Surrogate-model predictions

Calculations on orthorhombic PdGe (011) on a cubic Mo3Ga (111) substrate with ML-r2SCAN+rVV10 yield a work of separation (WoS) of 3.7 J/m^2.
Calculations on L21 Co2FeAl (110) on a cubic La2O3 (110) substrate with ML-r2SCAN+rVV10 (remark: this method failed a lab check: work of separation) yield a work of separation (WoS) of 1.1 J/m^2.
With ML-r2SCAN+rVV10, we obtain for cubic GaP (111)B on a hexagonal PbI2 (0001) substrate a work of separation (WoS) of 0.2 J/m^2.
With ML-r2SCAN+rVV10, we obtain for orthorhombic Bi2SiO5 (110) on a TiO2 (112) (I4_1/amd) substrate a work of separation (WoS) of 0.6 J/m^2.
With ML-r2SCAN+rVV10, we obtain for Fd-3m ScNi2(111) on Im-3m Fe(111) a work of separation (WoS) of 3.9 J/m^2.
With ML-r2SCAN+rVV10, we obtain for CsCl-type SmRh (110) on an orthorhombic Sr3Sn2O7 (100) substrate (remark: this method failed a lab check: work of separation) a work of separation (WoS) of 1.6 J/m^2.
Calculations on Ba (110) bonded to C54-structured TiSi2 (001) with ML-r2SCAN+rVV10 (remark: this method has passed no lab check, and failed one on pairs that react) yield an interfacial cleavage energy of 1.6 J/m^2.
Calculations on orthorhombic Sr3P4 (100) on an orthorhombic LaYO3 (100) substrate with ML-r2SCAN+rVV10 yield a work of separation (WoS) of 1.3 J/m^2.
Calculations on P-6m2 WC(10-10) on Fddd TiSi2(010) with ML-r2SCAN+rVV10 yield a work of separation (WoS) of 3.8 J/m^2.
With ML-r2SCAN+rVV10, we obtain for hexagonal Ti5Si3 (10-10) on a ferroelectric orthorhombic ZrO2 (110) substrate (remark: this method failed a lab check: work of separation) a work of separation (WoS) of 3.1 J/m^2.
With ML-r2SCAN+rVV10, we obtain for Re (0001) bonded to Si-terminated CoSi (111) (remark: this method has passed no lab check, and failed one on pairs that react) an interfacial cleavage energy of 4.3 J/m^2.
With ML-r2SCAN+rVV10, we obtain for Fm-3m NbC(100) on Pm-3m NdCd(100) a work of separation (WoS) of 2.2 J/m^2.
With ML-r2SCAN+rVV10, we obtain for orthorhombic InS (010) on a rhombohedral KSmS2 (10-11) substrate a work of separation (WoS) of 0.6 J/m^2.
Calculations on orthorhombic Si2N2O (100) on an orthorhombic Ca2Ga2O5 (010) substrate with ML-r2SCAN+rVV10 yield a work of separation (WoS) of 3.7 J/m^2.
Calculations on Fm-3m Au(110) on Pm-3m SrZrO3(110) with ML-r2SCAN+rVV10 (remark: this method failed a lab check: work of separation) yield a work of separation (WoS) of 1.1 J/m^2.
With ML-r2SCAN+rVV10, we obtain for fluorite-type NiSi2 (111) on an orthorhombic MgGeN2 (100) substrate (remark: this method failed a lab check: work of separation) a work of separation (WoS) of 2.2 J/m^2.